Properties predicted by machine learning for possibly hypothetical materials (not simulated directly).

Q: What does ML-DFT (r2SCAN) give for melt-quenched amorphous AlInScOx (Al:In:Sc = 50:41:9) (remark: a learned potential made the glass)?
A: The static relative permittivity εr is 12.

Task: estimate the ML-DFT (r2SCAN) result for the (01-12) surface plane of rhombohedral BaTa2V2O11 (barium tantalum vanadium oxide) [#166].
Answer: surface energy per unit area 0.8 J/m²

Q: What does ML-DFT (PBEsol) give for the (100) surface of AuPtSn [P-4m2]?
A: The surface energy per unit area is 0.9 J/m².

Q: What does ML-HSE06 + SOC give for the germanium/Zn0.3125Mg0.6875S0.875Te0.125 heterojunction (substrate: Si(001)) (remark: this method failed a lab check)?
A: The CBO (Zn0.3125Mg0.6875S0.875Te0.125 relative to Ge) is 0.1 eV.

Q: What does ML-HSE06 + SOC give for the Al0.375Ga0.625As0.625P0.375/In0.375Al0.625As0.6875Sb0.3125 heterojunction (substrate: GaAs(001)) (remark: this method failed a lab check)?
A: The CBO (In0.375Al0.625As0.6875Sb0.3125 relative to Al0.375Ga0.625As0.625P0.375) is -0.1 eV.

Task: estimate the ML-DFT (r2SCAN) result for the amorphous SiO2/HfO2 interface modified by an oxide layer of 75 at.% Po and 25 at.% Sr on a cation basis (remark: a learned potential made the glass; this method failed a lab check; the HfO2 is largely crystalline).
Answer: threshold-voltage change (ΔVTH) -0.94 V

Q: What does ML-DFT (r2SCAN) give for orthorhombic Ca2Pd2Al intermetallic [#43]?
A: The modulus of rigidity (G) is 26 GPa.

Task: estimate the ML-r2SCAN+rVV10 result for melt-quenched amorphous tin indium gallium oxide (Sn0.81In0.14Ga0.05O1.905) (remark: a learned potential made the glass).
Answer: Young's modulus 127 GPa